According to ML-r2SCAN+rVV10, the (20-1) surface of Sr2Mg(BO3)2 [C2/m] has a valence band maximum below the vacuum level of 5.76 eV. According to ML-r2SCAN+rVV10, C22H22N2O6 [Cmme] has an effective mass of holes of 5.9 m₀. According to ML-r²SCAN, Ca$_6$InGa [I4/mmm] has an estimated band-gap energy of 0.00 eV. At the ML-r²SCAN level, a-ZrO$_2$ with a Zr$_3$Au overlayer, with 7 O/nm² at the interface (remark: a learned potential made the glass) shows an unrelaxed work of separation of 3.64 J/m2. According to ML-r2SCAN+rVV10 with HSE06 band edges, Cr(110) on Li2CO3(001) (zabuyelite structure) has a barrier height Φ$_{Bn}$ of 3.15 eV. At the ML-r2SCAN+rVV10 with HSE06 band edges level, monolayer BiOCl on HfTe2 (remark: this method failed a lab check) shows a barrier height Φ$_{Bn}$ of 0.19 eV. According to ML-r²SCAN, a (0001)-oriented ErNbN$_2$ surface [P6$_3$/mmc] (remark: 4f levels left out) has a valence band maximum below the vacuum level of 3.58 eV. At the ML-GW (G0W0 from r2SCAN) level, Cd$_3$BeTe$_4$ [I$\bar{4}$2m] shows an estimated band-gap energy of 2.33 eV. According to ML-r2SCAN+rVV10, amorphous Al$_{0.44}$Ti$_{0.26}$Si$_{0.2}$Mg$_{0.1}$O$_{1.68}$ (remark: a learned potential made the glass) has an elastic modulus (E) of 116 GPa. According to ML-HSE, an antimony-on-tin substitution in Zn$_2$SnS$_4$ [I$\bar{4}$] (remark: further charges may be stable) has an acceptor level (0/-) above E$_v$ of 1.97 eV. According to ML-r2SCAN+rVV10 with HSE06 band edges, the Rh(111)/Ca-ended CaSnO$_3$(010) interface has a barrier height Φ$_{Bn}$ of 0.89 eV. At the ML-r²SCAN level, Pm$_7$Si$_3$ [P6$_3$mc] shows a B$_0$ of 53 GPa. At the ML-r²SCAN level, Ag2CdGeTe2S2 [C2] shows an ε$_{elec}$ from r2SCAN of 9.0. At the ML-HSE level, MnZr$_7$O$_{16}$ [Cmmm] shows a formation energy per atom of -3.28 eV/atom. At the ML-r²SCAN level, IrNi2Zn4 [I4/mmm] shows a shear modulus μ of 67 GPa. At the ML-r2SCAN+rVV10 level, MgIn$_{16}$Hg$_7$Te$_{16}$ [P1] shows a B$_0$ of 27.2 GPa. At the ML-r²SCAN level, a (10$\bar{1}$4)-oriented SrZnCr$_2$O$_8$ surface [R$\bar{3}$] shows a valence band maximum below the vacuum level of 7.81 eV. At the ML-r2SCAN+rVV10 level, monolayer InSe on TiC(100) shows an unrelaxed work of separation W$_{sep}$ of 0.36 J/m2. According to ML-r²SCAN, Y$_5$AlTcO$_{11}$ [C2] has an isotropic average of the lattice thermal conductivity tensor at 300 K without isotopic disorder (phonon Boltzmann equation, r2SCAN meta-GGA) of 5.5 W/m-K. At the ML-r2SCAN+rVV10 with HSE06 band edges level, the Pt(001)/HfGeO$_4$(112) interface shows a barrier height Φ$_{Bn}$ of 3.30 eV. At the ML-r2SCAN+rVV10 with HSE06 band edges level, Fm-3m SrF2(110) on R-3m CdCl2(0001) shows a VBO (SrF$_2$ relative to CdCl$_2$) of 0.29 eV. At the ML-HSE level, amorphous SiMgO$_x$N$_y$ (Si:Mg = 77:23, O:N = 78:22) (remark: a learned potential made the glass) shows an estimated band gap E$_g$ including band-tail states of 4.61 eV. At the ML-r²SCAN level, Sr$_2$LaIrO$_6$ [P2$_1$/c] shows a shear modulus μ of 44.4 GPa. According to ML-r²SCAN, ZnAl2As2Te [Pca21] has an electron band mass of 0.36 m₀.